Machine-learning estimates, not calculations

polar orthorhombic HfO2 [Pca21], interstitial Cr atom directly beside interstitial Na by ML-predicted HSE06 -> complex binding energy, Cr_i(0) + Na_i(+1) → Cr_i–Na_i(+1) 0.21 eV